Calculated results with some random noise added

| Formula | Case | Functional | Pair binding energy at total charge -1 [eV] |
|---|---|---|---|
| monoclinic HfO2 | Si occupying one Hf site directly beside substitutional Ta on the Hf site | approximate HSE06 | 0.4 |